# A fitted model's guesses for materials that may not exist (not calculations)

ML-DFT (r2SCAN) predicts that Y2BaGe3O10 (P21/m, monoclinic) has a phonon free energy Fph(600 K) of -54 meV/atom. ML-DFT (r2SCAN) predicts that CdPd3Ca2As4 (P-4m2, tetragonal) has a T_vis of a 10 nm film of 50.9 %. ML-DFT (r2SCAN) predicts that DyLiTe2O8 (P2/c, monoclinic) has a C66 of 45.7 GPa. ML-r²SCAN+rVV10 gives ScRbCs2I6 (Fm-3m, cubic) a mean atomic volume of 48.0 Å3/atom. ML-DFT (r2SCAN) gives Zn11Gd3 (Immm, orthorhombic) a reflectivity (450 nm) of 55.3 %. ML-DFT (r2SCAN) predicts that PdRuIrTa (Pmmm, orthorhombic) has a C66 of 210.2 GPa. ML-r²SCAN+U gives Ti2MgNiO6 (P31m, trigonal) an estimated smallest direct gap of 3.25 eV. ML-DFT (r2SCAN) gives MoWV2 (P4/mmm, tetragonal) a volume-normalized absorption cross section of a small nanosphere in water (400–700 nm) of 10.4 μm²/μm³. ML-r²SCAN+rVV10 gives P42/m La2Pd2O5(100) on F-43m ZnSe(110) an interface dipole barrier of -1.44 eV. ML-r²SCAN+rVV10 predicts that K4H2S (I41/amd, tetragonal) has a mean acoustic wave velocity of 2.67 km s⁻¹. ML-r²SCAN+rVV10 gives PbAsSe (Cm) a phonon free energy Fph(298 K) of -60 meV/atom. ML-DFT (r2SCAN) gives Pt2Ir3Al3Ca6S4 (Ibam, orthorhombic) a reflectivity (650 nm) of 41.8 %. ML-r²SCAN with HSE06 band edges predicts that a NbN/Ge(100) Schottky contact (remark: this method failed a lab check) has a p-type barrier height of -0.04 eV. ML-r²SCAN+SOC predicts that MnCa5S6 (C2/m, monoclinic) has a valence-band spin splitting Δv of 0.00 meV. ML-r²SCAN+U gives Mn3ZrLi4GeO12 (Cmme, orthorhombic) a bulk modulus B of 152 GPa. ML-DFT (r2SCAN) predicts that Ge2As2S7 (Pc) has a binding energy E_pol of a hole polaron of 57 meV. ML-DFT (r2SCAN) gives IrHfSi (Pnma, orthorhombic) a Poisson's ratio ν of 0.273. ML-r²SCAN+rVV10 predicts that Cu9Zr2Y (R-3m, rhombohedral) has a plasmonic FOM (−Re ε/Im ε) at 633 nm of 0.58. ML-r²SCAN+rVV10 predicts that the rhombohedral Sb2TeSe2(0001)/orthorhombic ZrGeTe4(010) interface has an interface dipole barrier of -0.05 eV. ML-r²SCAN+rVV10 shifted to the HSE06 gap gives C15Li16O2 (P21, monoclinic) an optical birefringence at 589 nm of 0.44. ML-DFT (r2SCAN) gives Zn4Zr5SbS5 (P4/mbm, tetragonal) a C44 of 44.1 GPa. ML-DFT (r2SCAN) predicts that LiMn2Ge2Si (Fmmm, orthorhombic) has a C13 of 30 GPa. ML-DFT (r2SCAN) predicts that CRbO2 (P63/mmc, hexagonal) has a bulk modulus divided by modulus of rigidity of 2.50. ML-DFT (r2SCAN) gives Rh6Cd5Ca (Immm, orthorhombic) a mean atomic volume of 16.5 Å3/atom.